Estimates from a network trained on simulations for possibly hypothetical materials (not first-principles results)

Within ML-r2SCAN meta-GGA, ZrTaBe$_2$PtN$_2$ (P4/mmm) is found to have a G-modulus of 128 GPa.
Within ML-r2SCAN meta-GGA, Fe$_3$Pd$_4$Al$_8$ (I4/mmm) is found to have a G-modulus of 78 GPa.
Within ML-r²SCAN+rVV10, C$_{11}$H$_9$CrN$_2$O$_6$P (P$\bar{1}$) is found to have a G-modulus of 7.4 GPa.
Within ML-r²SCAN+rVV10, Hg6Cu3Ga4Zn2KSe16 (C2/c) is found to have a G-modulus of 18.1 GPa.
Within ML-r2SCAN meta-GGA, Ba$_{15}$Al$_6$In$_{35}$AgSn$_{21}$ (Ibam) is found to have a G-modulus of 19.8 GPa.
Cu3ZnS8 (R-3) was studied in ML-r2SCAN meta-GGA, where its G-modulus equals 41.7 GPa.
TlLa5S8 (I-4) was studied in ML-r2SCAN meta-GGA, where its G-modulus equals 31.6 GPa.
Within ML-r²SCAN+U, RaV$_2$O$_4$ (C2/c) is found to have a G-modulus of 37.3 GPa.